Surrogate-model predictions

We ran surrogate r2SCAN+rVV10 on Fe(110) on MgTiO3(0001) (ilmenite structure) (remark: this method failed a lab check: a work of adhesion's change between two substrates) and found that its work of separation (WoS) is 1 J/m2.
When orthorhombic Ba2ZnAs2 (010) deposited on rhombohedral KLaTe2 (10-14) is calculated with surrogate r2SCAN+rVV10, the work of interfacial separation is 0.7 J/m2.
We ran surrogate r2SCAN+rVV10 on monoclinic Ir4Si5 (001) deposited on orthorhombic zirconium monosilicide (010) and found that its work of interfacial separation is 3.2 J/m2.
When trigonal Ti3O (10-10) deposited on hexagonal potassium bismuthide (0001) is calculated with surrogate r2SCAN+rVV10 (remark: this method failed a lab check: work of separation), the work of interfacial separation is 1 J/m2.
We ran surrogate r2SCAN+rVV10 on C40 tantalum digermanide (10-11) deposited on B2 HoMg (100) and found that its work of interfacial separation is 3 J/m2.
We ran surrogate r2SCAN+rVV10 on hexagonal niobium gallium carbide (0001) deposited on hexagonal AuSn (0001) and found that its work of interfacial separation is 3.4 J/m2.
When cubic PdCu3 (100) deposited on α-CdP2 (100) is calculated with surrogate r2SCAN+rVV10 (remark: this method failed a lab check: work of separation), the work of interfacial separation is 2 J/m2.
When rhombohedral PtTe (0001) deposited on body-centered tetragonal indium (110) is calculated with surrogate r2SCAN+rVV10, the work of interfacial separation is 0.7 J/m2.